Neural-network predictions for known or invented materials (not first-principles results):

[ML-r2SCAN] PbNbF6 in C2/m: hole effective mass = 10.9 mₑ
[ML-r²SCAN+rVV10] Tl2La2SnO6 in P-3: hole effective mass = 1.22 mₑ
[ML-r²SCAN+U] Ge3O(AsO4)3 in I-4, tetragonal: hole effective mass = 10.2 mₑ
[ML-r2SCAN] Mg2ScNpS6 in C2/m, monoclinic: hole effective mass = 2.92 mₑ
[ML-r²SCAN+rVV10] C24H20Cl2N4 in P-1, triclinic: hole effective mass = 6.8 mₑ
[ML-r2SCAN] RbSr3TlH2F10 in P-1, triclinic: hole effective mass = 7.5 mₑ
[ML-r²SCAN+U] TiSb3(PO4)6 in R3, rhombohedral: hole effective mass = 10.9 mₑ
[ML-r²SCAN+rVV10] RbKPoSe4 in Cm: hole effective mass = 0.73 mₑ
[ML-r²SCAN+U] Cd2RhO4Cl in Pbcm, orthorhombic: hole effective mass = 3.21 mₑ
[ML-r²SCAN+rVV10] SrTeSe3·H2Se in P2_1/c, monoclinic: hole effective mass = 0.99 mₑ
[ML-r²SCAN+rVV10] Ag2AuPaCl8 in P-1, triclinic: hole effective mass = 3.00 mₑ
[ML-r²SCAN+rVV10] Cs2Tl3Pd2BrCl3F5 in P-1, triclinic: hole effective mass = 3.00 mₑ